README: all listed values are machine-learned estimates of what the stated method would give and should not be cited as calculations or measurements. Some random noise has been added.

Here the neutral-state binding energy for the nearest-neighbour pair of the Si_Ge substitutional defect and the O vacancy in quartz-type GeO2 is given by ML-HSE06 as -0.4 eV.
The entry for a defect pair in monolayer MoSe2 with one Bi atom in place of a host Se atom next to an extra Ta atom on the monolayer (remark: all defects neutral) records the ML-HSE06 pair binding energy as about 0.3 eV.
With the ML-HSE06 functional, the binding energy (separated minus paired, all defects neutral) for the H adatom and Zr on the Mo sublattice in adjacent positions in the monolayer MoSe2 lattice works out to 1.7 eV.
Applied to a single MgP3V defect in germanium, ML-HSE06 gives the total neutral-cluster binding energy as 6.0 eV.
ML-HSE06 pairwise binding energy for one Ni atom in place of a host Ge atom as a nearest neighbour of a single Be atom replacing Si in SiGe (F-43m) (remark: all defects neutral): 0.1 eV.
